These calculated values have been blurred a little, so none is exact

approximate hybrid DFT (HSE06) predicts that a defect pair of a substitutional scandium impurity at the zirconium site and a substitutional germanium impurity at the zirconium site in monoclinic ZrO₂ has a (-/0) defect level above the top of the valence band of 1.14 eV.
approximate hybrid DFT (HSE06) predicts that a defect pair of a tungsten monovacancy and a substitutional nitrogen impurity at the sulfur site in 2H-WS₂ [P6₃/mmc, No. 194] has a (2-/-) defect level above the top of the valence band of 1.22 eV.
approximate hybrid DFT (HSE06) predicts that a defect pair of a substitutional sulfur impurity at the oxygen site and a substitutional magnesium impurity at the gallium site in monoclinic Ga₂O₃ has a binding energy (neutral pair from neutral constituents, positive means attraction) of 0.56 eV.
approximate hybrid DFT (HSE06) gives a defect pair of an interstitial carbon atom and substitutional carbon in diamond cubic Si a binding energy (Fermi energy at the valence band edge, positive means attraction) of 1.32 eV.
approximate hybrid DFT (HSE06) gives a defect pair of a nitrogen monovacancy and a substitutional arsenic impurity at the nitrogen site in alpha-GaN a (0/+) defect level below the bottom of the conduction band of 0.81 eV.
approximate hybrid DFT (HSE06) predicts that Al on Sc's site next to Al on Sc's site in cubic Sc2O3 [Ia-3] has a binding energy (Al_Sc⁻ + Al_Sc⁰ -> (Al_Sc-Al_Sc)⁻, positive means attraction) of -0.27 eV.
approximate hybrid DFT (HSE06) gives a defect pair of an oxygen monovacancy and a substitutional fluorine impurity at the oxygen site in monoclinic HfO₂ a (2+/3+) defect level above the top of the valence band of 3.65 eV.
approximate hybrid DFT (HSE06) gives a defect pair of an interstitial hydrogen atom and a zinc-on-gallium antisite defect in ZnGaInO₄ [P2/m, No. 10] (an ordered alloy) a binding energy (Fermi energy at mid-gap, positive means attraction) of 0.44 eV.
approximate DFT (r2SCAN) gives In migration by the interstitial mechanism in ZrSiO4 [I41/amd] (zircon-type, charge +1) a [0 0 1] migration barrier of 0.03 eV.
approximate hybrid DFT (HSE06) gives a defect pair of a substitutional strontium impurity at the hafnium site and a substitutional carbon impurity at the oxygen site in ordered Hf₀.₅Zr₀.₅O₂ [Pc, No. 7] (an ordered alloy) (remark: the host may rearrange around C_O–Sr_Hf(+2)) a (0/2+) defect level above the top of the valence band of 3.42 eV.
approximate DFT (r2SCAN) predicts that bromine diffusing interstitially in β-Si₃N₄ [P6₃/m, No. 176] (q = -1) has a [0 0 1] migration barrier of 0.01 eV.
approximate hybrid DFT (HSE06) predicts that a defect pair of a substitutional zinc impurity at the aluminum site and a substitutional fluorine impurity at the oxygen site in alpha-Al₂O₃ [R3̄c, No. 167] has a binding energy (F_O⁺ + Zn_Al⁰ -> (F_O-Zn_Al)⁺, positive means attraction) of 0.17 eV.